ML estimates for materials that may not exist (not first-principles results)

ML-r2SCAN meta-GGA run on monoclinic RbTh2(PO4)3 [C2/c], (11-3)-oriented surface, from the bulk band edges finished: ionization potential (IP) = 7.63 eV